ML-r²SCAN gives Mg8TaIn4Sb3N16 [Pmn21] an electron effective mass m* of 0.255 m_e.
ML-r²SCAN predicts that Na2BaTiO4 [Pc] has an E_form of -2.75 eV per atom.
ML-HSE06 gives a (010)-oriented Mg2SrSeTe2 surface [Cmc21] (from the bulk band edges) an ionisation energy of 5.79 eV.
ML-r²SCAN predicts that the (001) surface of RhCo5 [I4/mcm] has a workfunction of 4.50 eV.